Learned estimates of DFT results for real and hypothetical materials (not calculations):

When the interface of GaSb0.5As0.5 with AlAs0.5P0.1875Sb0.3125, strained to InAs (001) is calculated with ML-HSE06 + SOC (remark: this method failed a lab check), the electron barrier from the first layer into the second is 0.32 eV.

We ran ML-HSE06 + SOC on the interface of Ge0.96875Si0.03125 with Sn0.03125Ge0.96875, strained to GaAs (001) (remark: this method failed a lab check) and found that its electron barrier from the first layer into the second is -0.05 eV.

We ran ML-HSE06 + SOC on the interface of In0.25Al0.4375Ga0.3125N with In0.125Al0.625Ga0.25N, strained to GaN (0001) (remark: this method failed a lab check) and found that its electron barrier from the first layer into the second is 0.55 eV.

When the interface of Ge0.6875Si0.3125 with Al0.75Ga0.25As0.3125Sb0.6875, strained to InP (001) is calculated with ML-HSE06 + SOC (remark: this method failed a lab check), the electron barrier from the first layer into the second is 0.68 eV.

When ZnSe/In0.3125Al0.6875As on Al0.125Ga0.875P(110) is calculated with ML-HSE06 + SOC (remark: this method failed a lab check), the electron barrier from the first layer into the second is -0.38 eV.

When the interface of In0.1875Ga0.8125As0.5P0.5 with In0.5625Al0.4375As0.6875Sb0.3125, strained to GaSb (110) is calculated with ML-HSE06 + SOC (remark: this method failed a lab check), the electron barrier from the first layer into the second is 0.56 eV.

When the interface of In0.3125Ga0.6875As0.9375P0.0625 with ZnSe, strained to In0.125Ga0.875As (001) is calculated with ML-HSE06 + SOC (remark: this method failed a lab check), the electron barrier from the first layer into the second is 0.41 eV.

We ran ML-HSE06 + SOC on the interface of Cd0.8125Zn0.1875Se with InP, strained to AlAs0.4375Sb0.5625 (001) (remark: this method failed a lab check) and found that its electron barrier from the first layer into the second is 0.21 eV.